Estimated by a model fitted to DFT

crystal, theory, work of separation [J/m²]
Pm-3m NdHg(111) on top of Pa-3 PdSb2(100), surrogate r2SCAN+rVV10, 1.95